Estimated by a model fitted to DFT

Task: estimate the ML-predicted r2SCAN+rVV10 result for Co2Si(001)/BaBiO3(10-1) (remark: this method failed a lab check: work of separation).
Answer: ideal work of separation (W_sep) 2.78 J/m²

Task: estimate the ML-predicted r2SCAN+rVV10 result for Al(111)/Bi2O3(010) (remark: this method failed a lab check: a work of adhesion's change between two substrates).
Answer: separation work 0.97 J/m²

Task: estimate the ML-predicted r2SCAN+rVV10 result for LaCd(110)/Dy2O2Te(103) (remark: this method failed a lab check: work of separation).
Answer: ideal work of separation (W_sep) 1.5 J/m²

Task: estimate the ML-predicted r2SCAN+rVV10 result for ScPt3(111)/SrTiO3(110) (remark: this method failed a lab check: work of separation).
Answer: ideal work of separation (W_sep) 1.4 J/m²

Task: estimate the ML-predicted r2SCAN+rVV10 result for LaMg3(111)/PtIn2(111).
Answer: ideal work of separation (W_sep) 1.98 J/m²

Task: estimate the ML-predicted r2SCAN+rVV10 result for Pm-3m CuAu3(111) on Pnma K2SO4(100) (remark: this method failed a lab check: work of separation).
Answer: ideal work of separation (W_sep) 0.3 J/m²

Task: estimate the ML-predicted r2SCAN+rVV10 result for I-42d CuInSe2(110) on I-42m Cu2ZnSiTe4(110).
Answer: ideal work of separation (W_sep) 0.75 J/m²

Task: estimate the ML-predicted r2SCAN+rVV10 result for P63/mmc Tl(0001) on P63/mmc Mg(0001).
Answer: ideal work of separation (W_sep) 1.06 J/m²

Task: estimate the ML-predicted r2SCAN+rVV10 result for Li(110)/ScTaO4(110) (remark: this method failed a lab check: work of separation).
Answer: ideal work of separation (W_sep) 1.52 J/m²

Task: estimate the ML-predicted r2SCAN+rVV10 result for Co2Si(100)/ZrTe(10-11).
Answer: ideal work of separation (W_sep) 3.67 J/m²

Task: estimate the ML-predicted r2SCAN+rVV10 result for tetragonal YSi2(001)/V3B4(001).
Answer: ideal work of separation (W_sep) 3.96 J/m²

Q: What does ML-predicted r2SCAN+rVV10 give for WN(10-10)/TlCl(100) (remark: this method failed a lab check: work of separation)?
A: The ideal work of separation (W_sep) is 0.42 J/m².

Q: What does ML-predicted r2SCAN+rVV10 give for YPO4(110)/BaCu2O2(100)?
A: The ideal work of separation (W_sep) is 0.72 J/m².

Task: estimate the ML-predicted r2SCAN+rVV10 result for Ba2Nb5O9(001)/NbRuSb(110) (remark: this method failed a lab check: work of separation).
Answer: ideal work of separation (W_sep) 1.52 J/m²

Q: What does ML-predicted r2SCAN+rVV10 give for K2SO4(001)/NaMgF3(001)?
A: The ideal work of separation (W_sep) is 0.32 J/m².

Task: estimate the ML-predicted r2SCAN+rVV10 result for Ni(111) on KCl(001) (rock salt structure) (remark: this method failed a lab check: a work of adhesion's change between two substrates).
Answer: separation work 0.45 J/m²